Machine-learning estimates, not calculations

According to surrogate r²SCAN+rVV10, Ga(010) on Mo2C(111) (ζ-Fe2N structure) (remark: this method has passed no lab check, and failed one on pairs that react) has an ideal work of separation (W$_{sep}$) of 3.05 J/m².